compound  method  remark  separation work [J/m2]
PdI2O6 (2L)  ML-r2SCAN+rVV10  this method failed a lab check  0.803
Ta2PdSe7 (2L)  ML-r2SCAN+rVV10  this method failed a lab check  0.339
La2GeBr2 bilayer (space group No. 166)  ML-r2SCAN+rVV10  this method failed a lab check  0.204
bilayer SrCl2  ML-r2SCAN+rVV10  this method failed a lab check  0.266
HfZrS4 (2L)  ML-r2SCAN+rVV10  this method failed a lab check  0.274
SbCo2S2 (2L)  ML-r2SCAN+rVV10  this method failed a lab check  0.528
Cu3Te2O6I2 (2L)  ML-r2SCAN+rVV10  this method failed a lab check  0.266
Ge2SbS2 (2L)  ML-r2SCAN+rVV10  this method failed a lab check  0.333
bilayer TaWS4  ML-r2SCAN+rVV10  this method failed a lab check  0.378
bilayer LuBiS3  ML-r2SCAN+rVV10  this method failed a lab check  0.298
Ta2Te (2L)  ML-r2SCAN+rVV10  this method failed a lab check  0.524
AlOBr (2L)  ML-r2SCAN+rVV10  this method failed a lab check  0.224